| formula | symmetry | method | *NH3 adsorption energy ΔE from r2SCAN [eV] |
|---|---|---|---|
| SmIrMg2(010) surface | #63 | ML-r²SCAN | -0.8 |